# ML estimates for known or invented materials (not first-principles results)

Er5Si3 on top of Si(001), with segregated Sr by ML-r²SCAN with HSE06 band edges (remark: this method failed a lab check; 4f levels left out) → Schottky barrier Φn 0.20 eV
Ti2Pd3 on top of GaN(0001) by ML-r²SCAN with HSE06 band edges (remark: this method failed a lab check) → Schottky barrier Φn 0.58 eV